At the ML-r²SCAN level, Fe₅Sc₂Ir in #123 shows a modulus of rigidity (G) of 56 GPa.
According to ML-r²SCAN+U, Sr₂MnZrO₆ in #8 has a hole effective mass of 2.42 mₑ.
At the ML-r²SCAN level, Hf6Ta12Co3Ge4 in P4/mcc shows a modulus of rigidity (G) of 85 GPa.
According to ML-r²SCAN+rVV10 with HSE06 band edges, substitutional Sb on the Sn site in Pt₂SnS₆ in #12 (remark: further charges may be stable) has an E(+/0) - E_VBM of 1.44 eV.
At the ML-r²SCAN+U level, K₂GaO₃ in #166 shows an electron effective mass m* of 1.98 mₑ.
According to ML-r²SCAN with hybrid band edges, a silicon channel with an a-Al₀.₅Sc₀.₅O₀.₃₃N₀.₇₈ dielectric (remark: a learned potential made the glass; this method failed a lab check) has a conduction band offset (Al₀.₅Sc₀.₅O₀.₃₃N₀.₇₈ minus Si) of 0.95 eV.
At the ML-r²SCAN+rVV10 level, amorphous (SiO₂)₀.₆₀₁(Na₂O)₀.₂₂₄(K₂O)₀.₁₂₆(Li₂O)₀.₀₄₉ (remark: a learned potential made the glass) shows a ρ of 2.40 g/cm³.
At the ML model of a dielectric-dependent hybrid with spin–orbit coupling level, PbSn0.5Ti0.5O3/Sr0.5Pb0.5TiO3 on PbTiO3(001) (remark: this method failed a lab check) shows a ΔE_v (PbSn₀.₅Ti₀.₅O₃ relative to Sr₀.₅Pb₀.₅TiO₃) of -0.24 eV.